{"compound": "SbTe4AsSe12", "space_group": "C2/m", "method": "ML-r²SCAN+rVV10", "remark": "without LO-TO splitting", "highest Γ-point phonon frequency [cm-1]": 242}